Q: What does ML-r²SCAN give for a HfCu/amorphous ZrO2 gate stack (remark: a learned potential made the glass)?
A: The work of adhesion W_ad for rigid separation is 3.77 J/m².

Task: estimate the ML-r²SCAN result for a crystalline Mo3Pd/amorphous HfO2 gate stack, with 2 interfacial O atoms per nm² (remark: a learned potential made the glass).
Answer: work of adhesion W_ad for rigid separation 2.71 J/m²

Task: estimate the ML-r²SCAN result for largely disordered Ru3Ni on amorphous HfO2 (remark: a learned potential made the glass).
Answer: work of adhesion W_ad for rigid separation 1.82 J/m²

Q: What does ML-r²SCAN give for a crystalline OsNb/amorphous ZrO2 gate stack (remark: a learned potential made the glass)?
A: The work of adhesion W_ad for rigid separation is 3.76 J/m².

Task: estimate the ML-r²SCAN result for a Mo3Al/amorphous HfO2 gate stack (remark: a learned potential made the glass).
Answer: work of adhesion W_ad for rigid separation 2.34 J/m²

Q: What does ML-r²SCAN give for a crystalline Au3Al/amorphous ZrO2 gate stack, with 2 interfacial O atoms per nm² (remark: a learned potential made the glass)?
A: The work of adhesion W_ad for rigid separation is 2.92 J/m².

Task: estimate the ML-r²SCAN result for a crystalline Hf3YC4/amorphous HfSiO4 gate stack (remark: a learned potential made the glass).
Answer: work of adhesion W_ad for rigid separation 2.73 J/m²

Task: estimate the ML-r²SCAN result for an IrRh/amorphous ZrO2 gate stack (remark: a learned potential made the glass).
Answer: work of adhesion W_ad for rigid separation 1.81 J/m²

Q: What does ML-r²SCAN give for an YTl/amorphous ZrO2 gate stack (remark: a learned potential made the glass)?
A: The work of adhesion W_ad for rigid separation is 3.15 J/m².

Task: estimate the ML-r²SCAN result for a largely disordered ZrTa/amorphous ZrO2 gate stack, with 2 interfacial O atoms per nm² (remark: a learned potential made the glass).
Answer: work of adhesion W_ad for rigid separation 4.14 J/m²

Q: What does ML-r²SCAN give for a NiSi3/amorphous HfO2 gate stack (remark: a learned potential made the glass)?
A: The work of adhesion W_ad for rigid separation is 1.93 J/m².

Task: estimate the ML-r²SCAN result for AuHf on amorphous SiO2 (remark: a learned potential made the glass).
Answer: work of adhesion W_ad for rigid separation 1.50 J/m²

Q: What does ML-r²SCAN give for a Mo3Y/amorphous Al2O3 gate stack (remark: a learned potential made the glass)?
A: The work of adhesion W_ad for rigid separation is 2.86 J/m².

Q: What does ML-r²SCAN give for InV on amorphous Al2O3 (remark: a learned potential made the glass)?
A: The work of adhesion W_ad for rigid separation is 0.50 J/m².

Q: What does ML-r²SCAN give for an IrNi/amorphous HfSiO4 gate stack (remark: a learned potential made the glass)?
A: The work of adhesion W_ad for rigid separation is 1.06 J/m².

Q: What does ML-r²SCAN give for a crystalline AuWN2/amorphous HfSiO4 gate stack, with 2 interfacial O atoms per nm² (remark: a learned potential made the glass)?
A: The work of adhesion W_ad for rigid separation is 1.50 J/m².